Rough figures, taken from calculations and perturbed at random

approximate HSE06 predicts that C interstitial in the +4 charge state in α-Al2O3 (remark: r2SCAN's barrier changed by +0.65 eV from the smaller supercell to the larger, so it may not be converged in the cell's size) has an energy barrier for diffusion (excluding formation) (in all three dimensions) of 3.74 eV.